Surrogate-model predictions

Ge (Fd-3m), Ge-site W with an adjacent Ge vacancy carrying total charge +2, diamond-cubic
functional: ML-r2SCAN
migration barrier: 1.69 eV

SiC, vacancy-assisted Sc on Si sites (with V_Si) in charge state -1, 4H
functional: ML-r2SCAN
hopping barrier for long-range diffusion: 4.13 eV

C (Fd-3m), As on C's site next to interstitial vanadium (V, which isn't a vacancy)
functional: ML-estimated HSE06
pairing energy (> 0 is attractive) for (As_C-vanadium_i)^× formed from As_C^• + vanadium_i′: 3.02 eV

wurtzite AlN, substitutional B on the Al site immediately neighbouring Nb on the Al sublattice
functional: estimated HSE06
remark: shallow levels aren't counted
transition level above valence band (-1/-2): 5.47 eV

rutile GeO2, Sr at a site normally held by Ge as a nearest neighbour of the P-on-Ge substitution
functional: surrogate HSE06
remark: shallow levels aren't counted
ε(0/-1) referenced to the valence band edge: 1.21 eV

polar orthorhombic HfO2, La on Hf's site next to Si on O's site
functional: ML-predicted HSE06
pair binding energy (La_Hf(-1) + Si_O(+2) → La_Hf–Si_O(+1)): 1.06 eV

bixbyite Y2O3, complex of tin substituting for yttrium and interstitial nickel
functional: surrogate HSE06
remark: shallow levels aren't counted
+1/-1 level relative to the VBM: 3.91 eV

θ-Al2O3, 1NN complex of the P_Al substitutional defect with one N atom in place of a host O atom
functional: ML-estimated HSE06
remark: shallow levels aren't counted
ε(+2/+1) − E_V: 0.49 eV